Machine-learning estimates for materials that may not exist (not first-principles results).

[ML-r2SCAN meta-GGA] Sn₂WMo₃ (#65): least unscreened plasma energy over polarisations = 2.37 eV
[ML-r2SCAN meta-GGA] ScAgAl₂ (#63): least unscreened plasma energy over polarisations = 3.54 eV
[ML-r2SCAN meta-GGA] La₆Hf₂Nb₂Ga₉Ru₃ (#160): least unscreened plasma energy over polarisations = 1.71 eV
[ML-r2SCAN meta-GGA] YAlMg₂Si (#44): least unscreened plasma energy over polarisations = 3.21 eV
[ML-r²SCAN+rVV10] VPt₂Se₃ (#11): least unscreened plasma energy over polarisations = 1.09 eV
[ML-r2SCAN meta-GGA] Ba₃Zr₄Ir₄ (#12): least unscreened plasma energy over polarisations = 1.90 eV
[ML-r2SCAN meta-GGA] ThHf₂Ni₄Ge₄ (#99): least unscreened plasma energy over polarisations = 1.91 eV
[ML-r2SCAN meta-GGA] GaW₃Ti₄ (#71): least unscreened plasma energy over polarisations = 2.95 eV
[ML-r2SCAN meta-GGA] Ba₂NiAl₄Ge₂ (#139): least unscreened plasma energy over polarisations = 1.27 eV
[ML-r2SCAN meta-GGA] Ca₂Ir₃AuSb₄ (#115): least unscreened plasma energy over polarisations = 3.03 eV
[ML-r2SCAN meta-GGA] Ca₂MgAl₈ (#123): least unscreened plasma energy over polarisations = 5.11 eV
[ML-r2SCAN meta-GGA] ZrRh₃Hf₂ (#123): least unscreened plasma energy over polarisations = 3.29 eV